A fitted model's guesses for real and hypothetical materials (not first-principles results)

With ML-HSE06 with spin–orbit coupling, we obtain for In₀.₈₇₅Ga₀.₁₂₅As/In₀.₉₃₇₅Ga₀.₀₆₂₅As₀.₂₅P₀.₇₅, strained to InP (001) (remark: this method failed a lab check) a hole barrier from the first layer into the second of 0.40 eV.
With ML-HSE06 with spin–orbit coupling, we obtain for GaAs₀.₁₈₇₅Sb₀.₈₁₂₅/AlAs₀.₃₇₅Sb₀.₆₂₅, strained to InP (110) (remark: this method failed a lab check) a hole barrier from the first layer into the second of 0.63 eV.
With ML-HSE06 with spin–orbit coupling, we obtain for In₀.₆₂₅Al₀.₃₇₅As₀.₃₁₂₅Sb₀.₆₈₇₅/In₀.₂₅Ga₀.₇₅As₀.₁₈₇₅Sb₀.₈₁₂₅, strained to In₀.₈₇₅Ga₀.₁₂₅As (001) (remark: this method failed a lab check) a hole barrier from the first layer into the second of -0.15 eV.
Calculations on AlAs/Al₀.₁₈₇₅Ga₀.₈₁₂₅P, strained to GaP (110) with ML-HSE06 with spin–orbit coupling (remark: this method failed a lab check) yield a hole barrier from the first layer into the second of 0.30 eV.